At the ML-r2SCAN level, TiRe on ZnO(000-1) shows an areal energy density of the interface of -1.7 J/m².
At the ML-r²SCAN on a learned potential's paths level, zinc diffusing interstitially in TiSnZn2N4 (space group I-4) (ion charge: 2, path: the easiest) shows a barrier height for migration of 0.6 eV.
At the ML-r2SCAN level, AlHf4C2P (space group P-6m2) shows a bulk elastic modulus of 161 GPa.
According to ML-r²SCAN+rVV10 with HSE06 band edges, a VN(100) (Fm-3m) contact on SnWO4(010) (Pnna) (remark: this method failed a lab check) has an n-type barrier height of 0.0 eV.
According to an ML model of the study of adsorption in HSE06+D4 (starting from r²SCAN's structures), the (20-21) surface of Ca2Mg4Ga3Sn3Rh4 (space group P-6m2) has a ΔE_ads(CO) at the HSE06-D4 level of -2.0 eV.
According to ML-r2SCAN, LaLi2ScO4 (space group R-3m) has a predicted band gap of 3.9 eV.
At the ML-r²SCAN with HSE06 band edges level, a ZrIr3/β-Ga2O3(010) stack (remark: this method failed a lab check) shows an n-type barrier height of 0.4 eV.
According to ML-r²SCAN+U, the (210) surface of K2BeO2 (space group P21/c) has a surface energy σ of 0.4 J/m².
According to ML-r²SCAN+rVV10, Ga19Si17.5O63.5 glass (remark: a learned potential made the glass) has an energy of formation from the elements of -2.5 eV atom⁻¹.
According to ML-r²SCAN+rVV10, OSe4 (space group Cc) (remark: without LO-TO splitting) has a maximum zone-center phonon frequency (no LO-TO splitting) of 708 cm^-1.
At the ML-r2SCAN level, AlSc7Y5Ge9 (space group I4) shows a plasma frequency of 1.7 eV.
According to ML-r2SCAN, Ba2LiGaS4 (space group P21/m) (at 300 K) has a lattice thermal conductivity without isotope scattering of 1.1 W m-1 K-1.